# Output of a DFT surrogate for materials that may not exist

When amorphous Si67N33 at 2.320 g/cm³ is calculated with ML-r2SCAN+rVV10 (remark: a learned potential made the glass), the formation energy is -0.41 eV/atom. When amorphous B67Si24O9 at 2.384 g/cm³ is calculated with ML-r2SCAN+rVV10 (remark: a learned potential made the glass), the Young's modulus is 203 GPa. We ran ML-DFT-r2SCAN on amorphous (La2O3)0.71(Ta2O5)0.29 (remark: a learned potential made the glass) and found that its static dielectric constant is 23.6. When amorphous As37Se13S50 (at.%) is calculated with ML-r2SCAN+D3 (remark: a learned potential made the glass), the formation energy is -0.04 eV/atom. We ran ML-r2SCAN with HSE06 band edges on a magnesium dopant on a copper site (Mg_{Cu}) in Al2GaCu3Se6 (C2) (at the allowed chemical potentials that minimize its formation energy) (remark: further charges may be stable) and found that its formation energy with Fermi level in mid gap is 0.60 eV. We ran ML-r2SCAN+rVV10 on amorphous Pt20In4Te76 (at.%) (remark: a learned potential made the glass) and found that its Young's modulus is 26.6 GPa. We ran ML-r2SCAN+rVV10 on HgZn4BeTe6 (Cm) and found that its estimated band gap is 1.57 eV. When Zn2BaN2 (I4/mmm) (T = 300 K) is calculated with ML-DFT-r2SCAN, the isotopically pure lattice thermal conductivity is 4.8 W/(m K). We ran ML-DFT-r2SCAN on Mg2Zr2Ba3 (Immm) and found that its bulk modulus is 20.0 GPa. We ran ML-DFT-r2SCAN on the Nb3Ir/Si(110) interface, with segregated Se and found that its interface energy is 0.40 J/m². When an amorphous SiO2/HfO2 gate stack with 50% Ho–50% Mg oxide dipole layer is calculated with ML-DFT-r2SCAN (remark: a learned potential made the glass; this method failed a lab check; the HfO2 is largely crystalline), the threshold shift is -0.343 V. When an AlCuTe2(001) slab (P-4m2) is calculated with ML-r2SCAN+rVV10, the ionization potential is 4.82 eV.